| Crystal | Space group | System | Theory | Remark | Result |
|---|---|---|---|---|---|
| Zn$_{4}$P$_{6}$ON$_{12}$ | No. 217 | Cu substituting for Zn (CuZn) | ML-r²SCAN with HSE06 band edges | further charges may be stable | acceptor ionization energy (1-/0) 2.27 eV |
| Mn$_{2}$Sn$_{2}$O$_{5}$ | No. 7 | Sn vacancy (V$_{\mathrm{Sn}}$) diffusion, ion charge: 2, path: the easiest | ML-r²SCAN+U on a learned potential's paths | - | migration barrier E$_{m}$ 1.04 eV |
| Pd in Ru at 450 K | - | - | ML-DFT (r2SCAN) | - | free energy of solute segregation to grain boundaries -0.39 eV |
| Dy$_{5}$In$_{2}$Te$_{2}$ | No. 64 | - | ML-DFT (r2SCAN) | - | room-temperature resistivity 147 micro-ohm cm |